Surrogate-model predictions

Compound; Space group; System; Theory; Remark; Result
HfZrO4; Pc; Cu on Hf's site next to interstitial Fe, an ordered alloy; surrogate hybrid DFT (HSE06); -; binding energy Eb ((Cu_Hf–Fe_i)^{-} formed from Cu_Hf^{2-} + Fe_i^{+}, energy cost of separating the pair) 1.84 eV
4H-SiC; P6_3mc; Ni–Mg complex (Ni_Si–Mg_Si); ML-hybrid DFT (HSE06); -; binding energy Eb ((Mg_Si–Ni_Si)^{-} formed from Mg_Si^{-} + Ni_Si^{0}, energy cost of separating the pair) 0.47 eV
diamond (C); -; vanadium substitutional paired with a Ge substitutional; ML-estimated hybrid DFT (HSE06); shallow levels aren't counted; (0/+) CTL above the VBM 2.66 eV
θ-Al2O3; C2/m; vacancy-mediated Te diffusion on the O sublattice, charge state 0; estimated DFT (r2SCAN); -; migration barrier 4.18 eV
AlN; -; N–vacancy complex (N_i–V_Al); surrogate hybrid DFT (HSE06); shallow levels aren't counted; (2+/3+) CTL above the VBM 0.18 eV
Si; -; Si–Mn complex (Si_i–Mn_i); estimated hybrid DFT (HSE06); shallow levels aren't counted; (0/+) CTL above the VBM 0.91 eV
h-BN; P6_3/mmc; F–Ti complex (F_i–Ti_B); estimated hybrid DFT (HSE06); shallow levels aren't counted; (2-/-) CTL above the VBM 5.44 eV
monoclinic HfO2; P2_1/c; C–F complex (C_i–F_O); surrogate hybrid DFT (HSE06); -; binding energy Eb ((F_O–C_i)^{3-} formed from F_O^{0} + C_i^{3-}, energy cost of separating the pair) 1.76 eV
GaN; -; Zr–S complex (Zr_Ga–S_N); ML-predicted hybrid DFT (HSE06); -; binding energy Eb (Fermi energy at the valence band edge, energy cost of separating the pair) -0.73 eV
α-quartz GeO2; P3_121; vacancy-mediated Se diffusion on the O sublattice, charge state +2; estimated DFT (r2SCAN); -; migration barrier 2.88 eV
alpha-quartz SiO2; P3221; Sc on Si's site next to a vacancy of Si; ML-predicted hybrid DFT (HSE06); -; binding energy Eb ((Sc_Si–V_Si)^{2-} formed from Sc_Si^{-} + V_Si^{-}, energy cost of separating the pair) 2.11 eV
monoclinic ZrO2; -; Ta–S complex (Ta_Zr–S_O); ML-hybrid DFT (HSE06); -; binding energy Eb ((S_O–Ta_Zr)^{0} formed from S_O^{0} + Ta_Zr^{0}, energy cost of separating the pair) 0.28 eV
bixbyite In2O3; Ia-3; Mn diffusing interstitially, charge state 0; surrogate DFT (r2SCAN); -; migration barrier 0.64 eV
GaAs; -; Se–Sc complex (Se_As–Sc_Ga); ML-hybrid DFT (HSE06); -; binding energy Eb (Fermi energy at mid-gap, energy cost of separating the pair) 0.18 eV